Approximate values: calculated results with some random noise added.

This section concerns Ag in Ru at 550 K, whose free energy of segregation to grain boundaries in approximate DFT-r2SCAN is -0.7 eV.
The value we adopt for the approximate DFT-HSE06 migration barrier (in all three dimensions) of Al migration by the vacancy mechanism in ZnSe (F-43m, zinc-blende, on Zn's site, paired with a vacancy of Zn, charge -1) is about 1.71 eV.
Going by approximate DFT-r2SCAN, the transition level above valence band (0/-1) for the titanium-vacancy pair (TiSi–VN) in beta-Si3N4 should be about 1.98 eV.
If approximate r2SCAN+rVV10 with HSE06 band edges is used for P-62m CaAgP(10-10)/R3m MoS2(0001), the resulting valence offset (film less substrate) is about 0.83 eV.
The approximate DFT-r2SCAN result for the segregation energy (from the interior of Ge) of Si0.5Ge0.5 on Ge(001) with a substitutional N impurity (Ge or Si site) at the interface (sheet concentration of 1.55×10¹⁴ atoms/cm²) (remark: another sort of site lies lower; the alloy is an ordered stand-in) is about -0.58 eV.
[approximate DFT-HSE06] The binding energy (positive if they attract) (between neutral defects) for the fluorine-gallium pair (FO–GaZr) in monoclinic ZrO2 (P2_1/c) is about 4.8 eV.
With exchange and correlation described by approximate DFT-HSE06, the binding energy (positive if they attract) (between neutral defects) for F on O's site next to Y on Hf's site in HfO2 (Pca21) is about 5.47 eV.
Approximate r2SCAN+rVV10 with HSE06 band edges | 1L-HfSSe/1L-WTeSe | electron barrier from the lower sheet into the upper | about -0.7 eV
With the approximate HSE06 + SOC functional, the electron barrier from the first layer into the second for the Al0.125Ga0.875As0.9375P0.0625/GaAs interface on a (001) GaAs substrate works out to about 0.13 eV.
For the gallium-manganese pair (Ga_Si–Mn_i) in Si, the approximate DFT-HSE06 transition level below conduction band (+1/0) is 1.08 eV.
System: Ge migration by the interstitial mechanism in ZnTe (F-43m, zinc-blende, charge 0) (remark: The lowest form's or the saddle's largest moves, in the smaller cell and then in HSE06, add up to over 0.8 Å, so HSE06's value is less sure); functional: approximate DFT-r2SCAN; migration barrier (in all three dimensions): about 0.2 eV.
Here the segregation energy (from the interior of AlAs) for B in place of Al or Ga at the interface of AlAs on GaAs(001) (1.56×10¹⁴ per cm²) is given by approximate DFT-r2SCAN as -0.26 eV.
The binding energy (positive if they attract) (between neutral defects) obtained with approximate DFT-HSE06 for the antimony-antimony pair (SbGe–SbGe) in Ge is about 0.05 eV.
Checked the approximate r2SCAN+rVV10 with HSE06 band edges hole barrier from the lower sheet into the upper for 1L-MoSeTe/1L-PtTeSe (remark: this method failed a lab check: barrier for holes) and got -0.48 eV.
System: Sb_Ge at the a-Ti0.33(Si,Ge)0.67/Si0.5Ge0.5 interface (layer 3, site 4, neighbors: 1 Ti + 1 Ge + 3 Si, sample 4); functional: approximate r2SCAN (Ansatz, on VASP's structure); segregation energy from the bulk: about -0.24 eV.
At the approximate DFT-r2SCAN level, the energy relative to the main interface site (in place of P, in the first atomic layer of In0.5Ga0.5P) for the In0.5Al0.5P/In0.5Ga0.5P(001) heterojunction with an interfacial Te_P defect (sheet concentration of 1.55×10¹⁴ atoms/cm²) is 0.06 eV.
Approximate DFT-r2SCAN predicts the migration barrier (within the (0 0 1) plane) for diffusion of interstitial silicon in AlN (net charge 0) to be about 0.65 eV.
If approximate DFT-r2SCAN is used for largely disordered Tl3Ti on amorphous HfO2 with 7 O/nm² between them (remark: a learned potential made the glass), the resulting unrelaxed work of separation is 2.48 J/m².
